About these data: all values are estimated by a machine-learned model of the named method and are neither calculated nor measured. Some random noise has been added.

Estimated E_b for neutral pair from neutral constituents (positive if bound) for a silver–niobium defect pair (Ag_Si–Nb_i) in zinc-blende GeSi (F-43m, ordered alloy phase) (ML-DFT-HSE06): 1.78 eV.
In this work, the work of adhesion (energy per area to part the interface into relaxed surfaces, leaving the impurity where the energy is lower) for Nb (110) deposited over hydrogen at 0.78 monolayer coverage on Ti-terminated Ti5Si3 (0001) (remark: not checked against measurements) at the ML-DFT-r2SCAN level is 2.38 J/m².
Method: ML-DFT-r2SCAN; property: work of adhesion (energy per area to part the interface into relaxed surfaces, leaving the impurity where the energy is lower); structure: the Bi (0001)/C49-type TiSi2 (010) interface after the addition of 4.4e14 magnesium atoms per square centimetre (remark: not checked against measurements); value: 1.1 J/m².
The entry for the defect in diamond cubic Si (Fd-3m) made by adding an extra molybdenum atom between lattice sites to a complex of one vacancy and four Te on adjoining lattice sites records the ML-DFT-HSE06 interstitial detachment energy (cost of moving the added interstitial far from the cluster, all species neutral) as 0.2 eV.
Applied to substitutional lithium complexed with substitutional titanium in diamond cubic Si (#227), ML-DFT-HSE06 gives the pairing energy for neutral pair from neutral constituents (positive means attraction) as 2.3 eV.
Estimated interfacial work of separation for Li2CO3 (001) coated with Rh (111), with 6.1 atoms of hydrogen per square nanometre at the boundary (remark: not checked against measurements) (ML-DFT-r2SCAN): 0.27 J/m².
Within ML-DFT-r2SCAN, the bulk-to-interface segregation energy for V2C on Si (001) with the Bi_Si substitutional defect at the interface (remark: an idealized interface) comes to -1.3 eV.
For one gallium atom in place of a host Si atom at the interface that SiGe (110) forms with La3In (remark: an idealized interface), ML-DFT-r2SCAN gives the segregation energy (dopant energy at the best interface site minus that inside the semiconductor) as -0.96 eV.
Using ML-DFT-r2SCAN, we find that the relaxed work of separation (impurity left on the energetically preferred surface) for a film of Cu (001) on corundum-type Al2O3 (0001) with nitrogen impurities at 8.5e14 cm⁻² at the interface (remark: not checked against measurements) is 0.3 J/m².
The entry for the Nb-Cl pair (Nbᵢ–Clᵢ) in molybdenite (MoS₂) (P6₃/mmc) records the ML-DFT-HSE06 binding energy (neutral pair from neutral constituents, > 0 is attractive) as about 1.91 eV.
Question: For a Re_Ca-Ag_Ca pair in CaF2 (Fm-3m), what is the complex binding energy (neutral pair from neutral constituents, positive = bound) in ML-DFT-HSE06? Answer: about 6.9 eV.
Using ML-DFT-HSE06, we find that the binding energy for neutral defects (energy cost of separating the pair) for the Pt-B pair (Pt_Si–B_i) in Si is 2.1 eV.
Note on Pt (001) on Li-terminated LiAlO2 (101) with phosphorus impurities at 5.6e14 cm⁻² trapped beneath the film (remark: this method failed a lab check: a work of adhesion's change between two substrates): interfacial work of separation (both surfaces relaxed, impurity retained by the one that binds it more strongly) with ML-r2SCAN+rVV10 is 1.12 J/m².
